| formula | symmetry | system | theory | remark | result |
|---|---|---|---|---|---|
| tetragonal Li2PtH4 | I4/mmm, no. 139 | evaluated at temperature T = 300 K | ML-DFT (r2SCAN) | - | isotopically pure lattice thermal conductivity 4 W/(m K) |
| amorphous La11.8Zr10.4Al10Si4.8O63 | - | - | ML-r2SCAN+rVV10 | a learned potential made the glass | Young's modulus 102 GPa |
| orthorhombic AgNiF3 | Pnma, no. 62 | - | ML-r2SCAN+U | - | predicted band gap 2.5 eV |
| P-3m1 Nd2O2Se(0001) on Fm-3m Mg2Si(110), fit 2 | - | - | ML-r2SCAN+rVV10 | this method failed a lab check | work of separation 0.9 J/m² |
| monoclinic GaCl2F | C2/m, no. 12 | - | ML-DFT (r2SCAN) | - | electronic permittivity 2.7 |
| amorphous Y15.7Sc13.7La5.5Zr4.3O60.9 | - | - | ML-r2SCAN+rVV10 | a learned potential made the glass | density 5.0 g/cm³ |
| orthorhombic Cu2MgSiSe4 | Pmn21, no. 31 | iron incorporated on the magnesium sublattice (Fe_Mg) | ML-r2SCAN with HSE06 band edges | further charges may be stable | transition level above valence band (0/-1) 1.8 eV |
| Mn3Hf20Al6 | Fm-3m | - | ML-DFT (r2SCAN) | - | predicted band gap 0.0 eV |
| amorphous P17.3Zr8.5In3.5Ga2.2O68.6 | - | - | ML-DFT (r2SCAN) | a learned potential made the glass | static dielectric constant 9 |
| amorphous Hf22.7In12.8O64.5 | - | - | ML-DFT (r2SCAN) | a learned potential made the glass | static dielectric constant 18 |
| tetragonal Dy4SiSe3 | I4/m, no. 87 | - | ML-DFT (r2SCAN) | - | plasma frequency 4.4 eV |
| In0.1875Al0.25Ga0.5625P/Zn0.25Cd0.625Mg0.125S heterostructure on GaAs(110) | - | - | ML-HSE06+SOC | this method failed a lab check | electron barrier from the first layer into the second -0.6 eV |
| P-4m2 Si3Ge(112) [diamond structure (110)]/Fd-3m germanium(111) interface | - | - | ML-r2SCAN+rVV10 with HSE06 band edges | - | valence offset (film less substrate) -0.5 eV |
| cubic MoCu12 | Im-3m, no. 229 | - | ML-DFT (r2SCAN) | - | formation energy 0.2 eV/atom |
| BaCd2As2 | P-3m1 | K on Ba's site | an ML model of the study of a defect (r2SCAN, against HSE06's band edges) | further charges may be stable | defect's formation energy in mid-gap, under the growth that favours it -0.1 eV |
| rhombohedral ordered BaHf0.75Ti0.25O3 | R-3m, no. 166 | - | ML-r2SCAN+rVV10 | - | hole mass 2.4 m_e |